According to ML-r2SCAN meta-GGA, Zr₃PbSnC₂ (space group #10) has a plasma frequency of 4.5 eV.
According to ML-r2SCAN meta-GGA, Ir₂Fe (space group #164) has a plasma frequency of 6.4 eV.
According to ML-r2SCAN meta-GGA, Zn₄Ir₃Pd (space group #47) has a plasma frequency of 6.2 eV.
At the ML-r2SCAN+rVV10 level, Cu6BC5N2 (space group P3m1) shows a plasma frequency of 3.7 eV.
At the ML-r2SCAN meta-GGA level, Np₅Co₂ (space group #15) shows a plasma frequency of 1.7 eV.
At the ML-r2SCAN meta-GGA level, Ra₃Ag₄Ga₇ (space group #12) shows a plasma frequency of 3.2 eV.
At the ML-r2SCAN+rVV10 level, FeS₂Se₂ (space group #12) shows a plasma frequency of 1.6 eV.
According to ML-r2SCAN+rVV10, TlGe₂Te₃ (space group #162) has a plasma frequency of 2.9 eV.
At the ML-r2SCAN meta-GGA level, Ca₂Pd₃BeAl₄ (space group #12) shows a plasma frequency of 4.8 eV.
According to ML-r2SCAN meta-GGA, Hf₂Fe₂Co₉SiB₄ (space group #191) has a plasma frequency of 2.3 eV.
According to ML-r2SCAN+U, Ba2Ti2O5 (space group P4/mmm) has a plasma frequency of 1.3 eV.
At the ML-r2SCAN meta-GGA level, Ta₆Mo₅Ga (space group #71) shows a plasma frequency of 4.0 eV.
According to ML-r2SCAN meta-GGA, V2Ni3Zn4 (space group Cmce) has a plasma frequency of 2.5 eV.
At the ML-r2SCAN+rVV10 level, RbNbSe₃ (space group #36) shows a plasma frequency of 0.5 eV.
According to ML-r2SCAN meta-GGA, Nb4Mo3Ir (space group Pmmm) has a plasma frequency of 5.4 eV.
At the ML-r2SCAN meta-GGA level, Mg₃AgCd₂ (space group #65) shows a plasma frequency of 7.5 eV.